Properties predicted by machine learning for possibly hypothetical materials:

compound, space group, system, functional, remark, result
tetragonal HfAl3Zn24Au7, "I4mm, tetragonal", -, ML-r2SCAN, -, formation energy per atom -0.14 eV atom⁻¹
monoclinic TmSc2In3Se6, "C2/m, monoclinic", "point defect Dy_Tm, in the growth regime where the defect forms most readily", ML-r2SCAN+rVV10 with HSE06 band edges, further charges may be stable, formation energy with the Fermi level at midgap -0.01 eV
Ba3SnI2, C2/m, -, ML-HSE06, -, predicted energy gap 0.39 eV
rhombohedral Rb6Sr9AgI25, "R3c, rhombohedral", (11-20) slab, ML-r2SCAN, -, surface energy 0.16 J/m^2
LaYAl2O6, R32, -, ML-HSE06, -, predicted energy gap 6.03 eV
monolayer TiS3 on Ni(111), -, -, ML-r2SCAN+rVV10, -, energy per unit area to separate the interface into unrelaxed slabs 2.31 J/m^2
monoclinic SrTaCu2As3, "P2_1/c, monoclinic", -, ML-r2SCAN, -, predicted energy gap 0.00 eV
monoclinic Ba(VO)2(PO4)2, "P2_1/c, monoclinic", -, ML-r2SCAN+U, -, predicted energy gap 2.06 eV
tetragonal RbNaS, "P4/nmm, tetragonal", -, ML-r2SCAN and r2SCAN+rVV10, -, ion-clamped dielectric constant 3.33
hexagonal AgGaO2, "P6_3/mmc, hexagonal", (10-10) slab, ML-r2SCAN, -, ionization potential (IP) 5.54 eV
ErSb on top of ZnTe (001), -, -, ML-r2SCAN, -, specific interfacial energy 0.01 J/m^2
orthorhombic Ti2Al7RhPb, "Amm2, orthorhombic", "one rhodium and one titanium atom with their lattice sites swapped, charge: 0", ML-r2SCAN, -, ΔE for site exchange of a nearby atom pair 1.01 eV
amorphous BeTiO3 on GaAs, -, -, ML-r2SCAN with hybrid band edges, a learned potential made the glass; this method failed a lab check, conduction-edge offset (BeTiO3 relative to GaAs) 0.92 eV
"Fddd BaAu2P4 (001)/F-43m GaAs (111)A junction, fit 3", -, -, ML-r2SCAN+rVV10, this method failed a lab check, work of separation 1.22 J/m^2
tetragonal ordered BaSn0.5Si0.5As2, "I-4, tetragonal", -, ML-r2SCAN+rVV10, -, B_0 44.4 GPa
ScRu on top of CdZnTe2 (001), -, -, ML-r2SCAN with HSE06 band edges, this method failed a lab check, Schottky barrier Φ_n 0.51 eV
monoclinic CoPd2F9, "C2, monoclinic", -, ML-HSE06, -, ion-clamped dielectric constant 6.67
monoclinic BaSr4La2Cr5SO20, "C2/c, monoclinic", -, ML-r2SCAN+U, -, m_e* 10.4 m_e
interface between Re3Cr and a-Al2O3, -, -, ML-r2SCAN, a learned potential made the glass, work per unit area to separate the interface without relaxation 2.39 J/m^2
monolayer α-In2Se3 (tetrahedral In down) on NbN(100), -, -, ML-r2SCAN+rVV10 with HSE06 band edges, this method failed a lab check, Schottky barrier Φ_n 0.00 eV
orthorhombic Ta2NiRh5, "Pbam, orthorhombic", (031) slab, ML-r2SCAN, -, workfunction 4.79 eV
TiTe2/ML h-BN contact, -, -, ML-r2SCAN+rVV10 with HSE06 band edges, this method failed a lab check, Schottky barrier Φ_n 3.83 eV
tetragonal SrRhGe3, "I4mm, tetragonal", (112) slab, ML-r2SCAN, -, workfunction 3.89 eV
rhombohedral HgCuUSe3, "R3c, rhombohedral", -, ML-r2SCAN, -, B_0 31.1 GPa